# Neural-network predictions (not first-principles results)

Compound, Symmetry, Method, Interband part of Im ε(ω) at a photon energy of 0.5 eV
Y3In2B7Ir, Ima2, ML-DFT-r2SCAN, 41.1
intermetallic Sc4FeRh3, I4/mmm, ML-DFT-r2SCAN, 75
intermetallic Ca2AgGa9, P4/mmm, ML-DFT-r2SCAN, 95
intermetallic Mn4NbRh3, P4/mmm, ML-DFT-r2SCAN, 56
intermetallic LaCu2, P6/mmm, ML-DFT-r2SCAN, 52
samarium molybdenum carbide Sm2MoC2, P42/mnm, ML-DFT-r2SCAN, 47
intermetallic MgSn3Zn4, Immm, ML-DFT-r2SCAN, 125
Rh2Sn3, P63/mmc, ML-DFT-r2SCAN, 33.5
Sc6Te2Se, C2/m, ML-r2SCAN+rVV10, 48
intermetallic Y3RhAu8, R3m, ML-DFT-r2SCAN, 87
magnesium platinum telluride Mg2PtTe, P4/mmm, ML-DFT-r2SCAN, 12.2
Fe6BiP2Pd17, F-43m, ML-DFT-r2SCAN, 75
Sc2CuAl2, Cmmm, ML-DFT-r2SCAN, 54
palladium titanium sulfide PdTi2S4, Fd-3m, ML-DFT-r2SCAN, 29.0
aluminum titanium nitride AlTi3N5, I-4m2, ML-DFT-r2SCAN, 4.07
Ir4Sb, Imma, ML-DFT-r2SCAN, 59
YScHf2N4, Imma, ML-DFT-r2SCAN, 11.7
intermetallic ThRh5Ga2, Immm, ML-DFT-r2SCAN, 70
NiGe2Zn9, P-1, ML-DFT-r2SCAN, 84
intermetallic MgTiAg, P4/nmm, ML-DFT-r2SCAN, 45.0
YbMg4Si4Ag9, P4/mmm, ML-DFT-r2SCAN, 64
intermetallic MgCoSn, P4/nmm, ML-DFT-r2SCAN, 31.2
Zn3In3GeIr, Cmcm, ML-DFT-r2SCAN, 93
Gd9ZnNiSnSb, P4/mmm, ML-DFT-r2SCAN, 48
Ba3LaTe4, Cmmm, ML-r2SCAN+rVV10, 0.98
niobium aluminum carbide Nb4Al2C, Fd-3m, ML-DFT-r2SCAN, 71
intermetallic AgGa14Pd, P4/mmm, ML-DFT-r2SCAN, 209
intermetallic Y3RhMg8, R3m, ML-DFT-r2SCAN, 114
LaYPt2B2N2, P4mm, ML-DFT-r2SCAN, 16.6
Al3Ag4As4O2, I4/mmm, ML-DFT-r2SCAN, 22.9
intermetallic YIr2Al, R-3m, ML-DFT-r2SCAN, 70
intermetallic EuMgGa4, Cmcm, ML-DFT-r2SCAN, 92